Wherever a method is named below, the value is a machine-learned estimate of what it would give, not a calculation or measurement. Some random noise has been added.

Applied to W(110) on MoN(10-11) with 11.6 sulfur atoms per square nanometre where the two meet (remark: this method has passed no lab check, and failed one on pairs that react), surrogate r²SCAN+rVV10 gives the relaxed work of separation as 1.2 J/m^2.
The entry for the CuAu(101)/Ni2Si(210) interface after the addition of boron at 0.44 monolayer coverage (remark: not checked against measurements) records the surrogate r²SCAN relaxed interfacial work of separation as 2.5 J/m^2.
The work of separation (relaxed separated slabs minus the joined interface, per unit area, with the impurity on its preferred side) obtained with surrogate r²SCAN+rVV10 for a film of Ni(001) on tetragonal zirconia-type HfO2(101) with carbon impurities at 4.5e14 cm⁻² at the interface (remark: this method failed a lab check: a work of adhesion's change between two substrates) is 1.1 J/m^2.
Note on the Ba(110)/Sc2O3(110) boundary decorated with 5.1e14 fluorine atoms per square centimetre (remark: this method failed a lab check: a work of adhesion's change between two substrates): relaxed work of separation with surrogate r²SCAN+rVV10 is 1.2 J/m^2.
In surrogate r²SCAN, the relaxed separation work (lower of the values for leaving the impurity on the film or on the substrate) associated with the K(110)/LaB6(111) interface with an amount of boron equivalent to 4.50 ML (remark: not checked against measurements) is 1.8 J/m^2.
